Si1−xGex (x = 0.125)/ZnxCd1−xS (x = 0.5), strained to GaP (001) was studied in ML-HSE06 + spin-orbit coupling (remark: this method failed a lab check), where its valence band offset ΔEv (positive if lower in Zn0.5Cd0.5S) equals 1.3 eV.
Within ML-HSE06 + spin-orbit coupling, Si0.09375Ge0.90625/Si0.75Ge0.25 on Si0.25Ge0.75(001) (remark: this method failed a lab check) is found to have a valence band offset ΔEv (positive if lower in Si0.75Ge0.25) of 0.4 eV.
Within ML-HSE06 + spin-orbit coupling, AlAs1−xSbx (x = 0.125)/ZnSe1−xTex (x = 0.375), strained to InP (001) (remark: this method failed a lab check) is found to have a valence band offset ΔEv (positive if lower in ZnSe0.625Te0.375) of 0.2 eV.
Within ML-HSE06 + spin-orbit coupling, AlP/AlxGa1−xP (x = 0.5), strained to GaAs (001) (remark: this method failed a lab check) is found to have a valence band offset ΔEv (positive if lower in Al0.5Ga0.5P) of -0.3 eV.
Within ML-HSE06 + spin-orbit coupling, InxGa1−xAs (x = 0.5)/In0.3125Al0.6875As0.875P0.125, strained to InP (001) (remark: this method failed a lab check) is found to have a valence band offset ΔEv (positive if lower in In0.3125Al0.6875As0.875P0.125) of 0.3 eV.
Within ML-HSE06 + spin-orbit coupling, HgxZn1−xTe (x = 0.5)/InxGa1−xSb (x = 0.1875), strained to GaSb (001) (remark: this method failed a lab check) is found to have a valence band offset ΔEv (positive if lower in In0.1875Ga0.8125Sb) of -0.3 eV.
InAs/InAs1−xSbx (x = 0.875), strained to GaAs0.5Sb0.5 (001) was studied in ML-HSE06 + spin-orbit coupling (remark: this method failed a lab check), where its valence band offset ΔEv (positive if lower in InAs0.125Sb0.875) equals -0.9 eV.
Within ML-HSE06 + spin-orbit coupling, Si0.875Ge0.0625Sn0.0625/Si1−xGex (x = 0.46875), strained to Ge (110) (remark: this method failed a lab check) is found to have a valence band offset ΔEv (positive if lower in Si0.53125Ge0.46875) of -0.1 eV.
GaAs1−xPx (x = 0.9375)/Al0.75Ga0.25As0.5625P0.4375, strained to GaAs (001) was studied in ML-HSE06 + spin-orbit coupling (remark: this method failed a lab check), where its valence band offset ΔEv (positive if lower in Al0.75Ga0.25As0.5625P0.4375) equals 0.3 eV.
In0.25Ga0.75As0.1875Sb0.8125/In0.375Ga0.625As0.4375Sb0.5625, strained to InAs0.8125P0.1875 (001) was studied in ML-HSE06 + spin-orbit coupling (remark: this method failed a lab check), where its valence band offset ΔEv (positive if lower in In0.375Ga0.625As0.4375Sb0.5625) equals 0.2 eV.
Within ML-HSE06 + spin-orbit coupling, InxGa1−xAs (x = 0.5)/In0.375Ga0.625As0.9375P0.0625, strained to InP (110) (remark: this method failed a lab check) is found to have a valence band offset ΔEv (positive if lower in In0.375Ga0.625As0.9375P0.0625) of 0.0 eV.
Within ML-HSE06 + spin-orbit coupling, GaAs/Cd0.25Mg0.75S0.9375Te0.0625, strained to Al0.375Ga0.625P (110) (remark: this method failed a lab check) is found to have a valence band offset ΔEv (positive if lower in Cd0.25Mg0.75S0.9375Te0.0625) of 1.7 eV.
Within ML-HSE06 + spin-orbit coupling, MgSe/Hg0.3125Cd0.6875Se on In0.3125Ga0.6875As(001) (remark: this method failed a lab check) is found to have a valence band offset ΔEv (positive if lower in Hg0.3125Cd0.6875Se) of -1.1 eV.
Within ML-HSE06 + spin-orbit coupling, AlP/AlxGa1−xP (x = 0.625), strained to GaAs (001) (remark: this method failed a lab check) is found to have a valence band offset ΔEv (positive if lower in Al0.625Ga0.375P) of -0.2 eV.
Within ML-HSE06 + spin-orbit coupling, InAs/Al0.75Ga0.25As on InP(001) (remark: this method failed a lab check) is found to have a valence band offset ΔEv (positive if lower in Al0.75Ga0.25As) of 0.4 eV.
Within ML-HSE06 + spin-orbit coupling, AlAs/Si0.78125Ge0.21875 on GaAs(110) (remark: this method failed a lab check) is found to have a valence band offset ΔEv (positive if lower in Si0.78125Ge0.21875) of -0.6 eV.